Crystal; Space group; System; Theory; Remark; Result
SrPrV6Si2Ru3; P-6; -; ML-r²SCAN; -; plasma frequency 2.35 eV
SrPd2Sn; Pnma; (001) facet; ML-r²SCAN; -; work function 3.45 eV
TiGeO4; Cm; V(Ge) defect, growth conditions giving the lowest defect formation energy; ML-r2SCAN with HSE06 band edges; further charges may be stable; formation energy with Fermi level in mid gap 4.38 eV
CsPbBrCl2; P4/mbm; -; ML-r2SCAN+rVV10; -; formation energy -1.70 eV per atom
SrLaAs2Ru2F2; Cm; -; ML-r²SCAN; -; plasma frequency 2.44 eV
SrV2O6; C222; -; ML-r2SCAN+rVV10; -; shear modulus 28.1 GPa
Bi2OS2; Immm; -; ML-HSE06; -; electronic permittivity 11.3
Sr4SbAs2; I-42d; (111) facet; ML-r²SCAN; -; adsorption energy of O by r2SCAN -0.76 eV
ordered CdTe0.75S0.25; Pmm2; In(Cd) defect; ML-HSE06; further charges may be stable; transition level above valence band (+1/0) 1.34 eV
Co4CuGa5; P4/mmm; -; ML-r²SCAN; -; bulk modulus 168 GPa
Zr5FeAgHg2Pd2; P4_2/mcm; -; ML-r²SCAN; -; predicted band gap 0.00 eV
PtTe contact to single-layer BiOI; -; -; ML-r2SCAN+rVV10 with HSE06 band edges; this method failed a lab check; electron barrier -0.03 eV
Ge3Sb7Pd3Au2; P21/c; (011) surface; ML-r²SCAN; -; adsorption energy of OH by r2SCAN -0.26 eV
a-Te12.4W12.1Pb7.3O68.3; -; -; ML-r2SCAN+rVV10; a learned potential made the glass; density 6.59 g/cm³
Rb5ZnGeBr3; P4/mmm; -; ML-r²SCAN; -; bulk modulus 14.1 GPa
amorphous As31Nb20S49; -; -; ML-r2SCAN+rVV10; a learned potential made the glass; Young's modulus 31.8 GPa